Crystal; Theory; Remark; Result
β-Ga2O3/β-Al1.25Ga0.75O3 on β-Al1.5In0.5O3(001); an ML model of a dielectric-dependent hybrid + SOC; this method failed a lab check; conduction band discontinuity ΔEc (positive if higher in the second layer) 1.11 eV
Pb(111) bonded to X2 oxyorthosilicate-structured Y2SiO5(−111); ML-r²SCAN+rVV10; this method failed a lab check; ideal work of separation 0.55 J/m2